{"compound": "β-SiB3(010)/orthorhombic YBO3(100) junction", "method": "ML-r2SCAN+rVV10", "remark": "this method failed a lab check", "W_sep [J/m2]": 1.66}
{"compound": "Au2LaCa", "space_group": "No. 11", "method": "ML-PBEsol + SOC", "electrical resistivity at 300 K [μΩ cm]": 47}
{"compound": "Pm-3m PbTiO3(110) on Pnma YScO3(100)", "method": "ML-r2SCAN+rVV10 with HSE06 band edges", "VBO (PbTiO3 − YScO3) [eV]": 0.79}
{"compound": "amorphous SiO2/HfO2 stack with an oxide layer whose cations are 50% barium and 50% germanium", "method": "ML-r²SCAN", "remark": "a learned potential made the glass; this method failed a lab check; the HfO2 is largely crystalline", "ΔVt [V]": -0.804}
{"compound": "cubic CdTe(110)/perovskite GdGaO3(001)", "method": "ML-r2SCAN+rVV10 with HSE06 band edges", "remark": "4f levels left out", "VBO (CdTe − GdGaO3) [eV]": 2.27}
{"compound": "Pt4Ga4TiSc2Zr3", "space_group": "No. 123", "method": "ML-r²SCAN", "enthalpy of formation [eV/atom]": -0.96}
{"compound": "Ti8ScO6", "space_group": "No. 164", "system": "(10-10) face", "method": "ML-r²SCAN", "E_surf [J/m2]": 1.69}
{"compound": "monolayer phosphorene on Ti2CCl2", "method": "ML-r2SCAN+rVV10 with HSE06 band edges", "remark": "this method failed a lab check", "electron barrier height [eV]": 0.81}
{"compound": "amorphous Si53Al30Pr14Ti3 oxynitride with 36% N", "method": "ML-r²SCAN", "remark": "a learned potential made the glass", "per-atom formation energy [eV/atom]": -2.37}
{"compound": "Na14Cd2O9", "space_group": "P-3", "system": "Cl on O's site", "method": "ML-HSE", "remark": "further charges may be stable", "(+1/0) level relative to the valence band maximum [eV]": 2.82}
{"compound": "a-SiO2–Y2O3–P2O5 (88.9 mol% SiO2, 6.1 mol% Y2O3, 5 mol% P2O5)", "method": "ML-r2SCAN+rVV10", "remark": "a learned potential made the glass", "ρ [g/cm³]": 2.56}
{"compound": "Ir3Nb3As4", "space_group": "No. 220", "system": "nickel-for-arsenic substitution (Ni_As), at the defect's most favorable μ limit", "method": "ML-r2SCAN with HSE06 band edges", "remark": "further charges may be stable", "formation energy for E_F in the middle of the band gap [eV]": 2.26}
{"compound": "Na2CsPSe4", "space_group": "No. 121", "method": "ML-r2SCAN+rVV10", "modulus of rigidity (G) [GPa]": 8.2}
{"compound": "FrYZnTe3", "space_group": "P42/mmc", "method": "ML-HSE", "optical dielectric constant": 6.12}
{"compound": "a-(SiO2)0.701(Y2O3)0.201(Al2O3)0.097", "method": "ML-r²SCAN", "remark": "a learned potential made the glass", "estimated band gap including tail states [eV]": 4.68}
{"compound": "Fe2HfSi2", "space_group": "No. 139", "system": "(001) face", "method": "ML-r²SCAN", "hydrogen adsorption energy calculated with the r²SCAN functional [eV]": -0.37}
{"compound": "Ta3SeI4Br3", "space_group": "No. 198", "method": "ML-r2SCAN+rVV10", "estimated band gap [eV]": 1.08}
{"compound": "Rb2KPO4", "space_group": "P21/m", "method": "ML-r²SCAN", "m_e* [m_e]": 0.48}
{"compound": "a-Hf0.94Bi0.06O1.58N0.26", "method": "ML-r2SCAN+rVV10", "remark": "a learned potential made the glass", "ρ [g/cm³]": 9.66}
{"compound": "In0.6875Al0.3125As0.1875P0.8125/AlSb heterojunction on a (110) InAs substrate", "method": "ML-HSE06 + SOC", "remark": "this method failed a lab check", "CBO (AlSb − In0.6875Al0.3125As0.1875P0.8125) [eV]": 0.84}
{"compound": "MgGeO3", "space_group": "C2/c", "system": "F on O's site, in the growth that favours it most", "method": "ML-r2SCAN with HSE06 band edges", "remark": "further charges may be stable", "formation energy for E_F in the middle of the band gap [eV]": 0.35}
{"compound": "fcc Cu(111)/cubic SrSe(111) junction", "method": "ML-r2SCAN+rVV10", "remark": "this method failed a lab check", "W_sep [J/m2]": 0.92}
{"compound": "tetragonal Ba3In2O6(001)/cubic Si(111)", "method": "ML-r2SCAN+rVV10 with HSE06 band edges", "VBO (Ba3In2O6 − Si) [eV]": -1.61}
{"compound": "hexagonal Ti(0001)/orthorhombic BiVO4(010) contact", "method": "ML-r2SCAN+rVV10 with HSE06 band edges", "remark": "this method failed a lab check", "electron barrier height [eV]": 0.35}
{"compound": "Ta3Ir4MgLa2", "space_group": "No. 115", "method": "ML-r²SCAN", "enthalpy of formation [eV/atom]": -0.67}
{"compound": "NiCF6", "space_group": "No. 148", "method": "ML-r²SCAN", "remark": "without LO-TO splitting", "highest optical phonon frequency at Γ [cm^-1]": 1090}
{"compound": "amorphous Si74Y15Ti11 oxynitride with 15% N", "method": "an ML model of a learned potential", "ρ [g/cm³]": 2.90}
{"compound": "a-(Al2O3)0.266(TiO2)0.43(HfO2)0.304", "method": "ML-r²SCAN", "remark": "a learned potential made the glass", "ε(0)": 16.9}
{"compound": "SrSn0.25Ti0.75O3/BiInO3 heterojunction on a (001) KTaO3 substrate", "method": "an ML model of a dielectric-dependent hybrid + SOC", "remark": "this method failed a lab check", "CBO (BiInO3 − SrSn0.25Ti0.75O3) [eV]": 0.68}
{"compound": "RaPtTeO6", "space_group": "P-6c2", "system": "I on Te's site", "method": "ML-HSE", "remark": "further charges may be stable", "(+1/0) level relative to the valence band maximum [eV]": 1.25}
{"compound": "Ga8BiGd7O24", "space_group": "No. 8", "method": "ML-HSE", "estimated band gap [eV]": 4.89}
{"compound": "MgCu2Te2", "space_group": "No. 20", "system": "(011) face", "method": "ML-RPBE", "ΔE_H (RPBE) [eV]": 0.84}